The ML-estimated bulk modulus of LaGa0.52Si1.48 is 69 GPa (room temperature).